Properties predicted by machine learning (not simulated directly).

hexagonal BN(0001)/LaSeF(10-12) interface, coincidence cell 2 | ML-r2SCAN+rVV10 with HSE06 band edges | valence band offset ΔEv (positive if lower in LaSeF) -1.73 eV
P4mm PbTiO3(100) on C2/c Al2Ge2O7(100) | ML-r2SCAN+rVV10 with HSE06 band edges | valence band offset ΔEv (positive if lower in Al2Ge2O7) 1.70 eV
CuScO2(10-10)/hexagonal MoS2(0001) interface | ML-r2SCAN+rVV10 with HSE06 band edges | valence band offset ΔEv (positive if lower in MoS2) -0.17 eV
RbPrSe2(10-14)/hexagonal MoS2(0001) interface | ML-r2SCAN+rVV10 with HSE06 band edges (remark: 4f levels left out) | valence band offset ΔEv (positive if lower in MoS2) 0.54 eV
CaCN2(01-12)/MgGeAs2(100) interface | ML-r2SCAN+rVV10 with HSE06 band edges | valence band offset ΔEv (positive if lower in MgGeAs2) -1.92 eV
Na2S5(110)/BaO(100) interface | ML-r2SCAN+rVV10 with HSE06 band edges | valence band offset ΔEv (positive if lower in BaO) -0.68 eV
Pnnm RuSb2(010) on I-42d CuGaSe2(101), fit 2 | ML-r2SCAN+rVV10 with HSE06 band edges | valence band offset ΔEv (positive if lower in CuGaSe2) 0.13 eV
F-43m BeSe(110) on P-3m1 SnS2(0001) | ML-r2SCAN+rVV10 with HSE06 band edges | valence band offset ΔEv (positive if lower in SnS2) 0.92 eV
F-43m ZnTe(110) on Fm-3m Xe(110) | ML-r2SCAN+rVV10 with HSE06 band edges | valence band offset ΔEv (positive if lower in Xe) 2.80 eV
KTaO3(110)/Bi2MgO6(110) interface | ML-r2SCAN+rVV10 with HSE06 band edges | valence band offset ΔEv (positive if lower in Bi2MgO6) 0.19 eV
FeSe2(010)/Sr2TiO4(001) interface | ML-r2SCAN+rVV10 with HSE06 band edges | valence band offset ΔEv (positive if lower in Sr2TiO4) 0.18 eV
Fm-3m K2O(111) on Fm-3m CdO(100) | ML-r2SCAN+rVV10 with HSE06 band edges | valence band offset ΔEv (positive if lower in CdO) 0.88 eV
Ba2NF(0001)/Ba4Sb2O(101) interface | ML-r2SCAN+rVV10 with HSE06 band edges | valence band offset ΔEv (positive if lower in Ba4Sb2O) -0.45 eV
P2/c ScNbO4(010) on Fm-3m Na2Te(111) | ML-r2SCAN+rVV10 with HSE06 band edges | valence band offset ΔEv (positive if lower in Na2Te) -2.76 eV
F-43m CuCl(110) on I4/mmm Bi2O2Se(103) | ML-r2SCAN+rVV10 with HSE06 band edges | valence band offset ΔEv (positive if lower in Bi2O2Se) 0.49 eV
P-4m2 InGaSb2(100) [zincblende (110)] on P-3m1 CaMg2N2(0001) | ML-r2SCAN+rVV10 with HSE06 band edges | valence band offset ΔEv (positive if lower in CaMg2N2) 0.60 eV
RuAl2(111)/CaSe(100) interface | ML-r2SCAN+rVV10 with HSE06 band edges | valence band offset ΔEv (positive if lower in CaSe) 2.35 eV
cubic CdS(110)/Bi2O2Se(101) interface | ML-r2SCAN+rVV10 with HSE06 band edges | valence band offset ΔEv (positive if lower in Bi2O2Se) -0.56 eV
NaBr(100)/SrO(100) interface | ML-r2SCAN+rVV10 with HSE06 band edges | valence band offset ΔEv (positive if lower in SrO) -1.30 eV
P63mc GaN(11-20) on Pnma WO3(100) | ML-r2SCAN+rVV10 with HSE06 band edges | valence band offset ΔEv (positive if lower in WO3) 2.29 eV
hexagonal GaN(10-10)/Bi2In4S9(001) interface, coincidence cell 2 | ML-r2SCAN+rVV10 with HSE06 band edges | valence band offset ΔEv (positive if lower in Bi2In4S9) -0.17 eV
tetragonal GeO2(110)/TiO2(100) (P4_2/mnm) interface | ML-r2SCAN+rVV10 with HSE06 band edges | valence band offset ΔEv (positive if lower in TiO2) -0.20 eV
Pmn21 Ag3AsS4(110) on I41/a CaMoO4(001) | ML-r2SCAN+rVV10 with HSE06 band edges | valence band offset ΔEv (positive if lower in CaMoO4) 2.52 eV
P21/m V2O5(001) on I-42d CuAlTe2(001) | ML-r2SCAN+rVV10 with HSE06 band edges | valence band offset ΔEv (positive if lower in CuAlTe2) -1.94 eV
CaTiO3(001)/Se(10-10) interface | ML-r2SCAN+rVV10 with HSE06 band edges | valence band offset ΔEv (positive if lower in Se) -1.88 eV
P3221 SiO2(01-11) on Pnma BiCuS2(001) | ML-r2SCAN+rVV10 with HSE06 band edges | valence band offset ΔEv (positive if lower in BiCuS2) -3.13 eV
LiF(100)/BaSe3(101) interface, coincidence cell 2 | ML-r2SCAN+rVV10 with HSE06 band edges | valence band offset ΔEv (positive if lower in BaSe3) -4.74 eV
NaF(100)/Li2O(111) interface | ML-r2SCAN+rVV10 with HSE06 band edges | valence band offset ΔEv (positive if lower in Li2O) -3.70 eV
PbS(100)/ZnSe(110) interface | ML-r2SCAN+rVV10 with HSE06 band edges | valence band offset ΔEv (positive if lower in ZnSe) 0.78 eV
Th3N4(0001)/PbTi3O7(001) interface | ML-r2SCAN+rVV10 with HSE06 band edges | valence band offset ΔEv (positive if lower in PbTi3O7) 1.59 eV
Bi2Se3(0001)/SiSe2(100) interface | ML-r2SCAN+rVV10 with HSE06 band edges | valence band offset ΔEv (positive if lower in SiSe2) 0.48 eV
HfGeO4(001)/tetragonal HfO2(101) interface | ML-r2SCAN+rVV10 with HSE06 band edges | valence band offset ΔEv (positive if lower in HfO2) -0.55 eV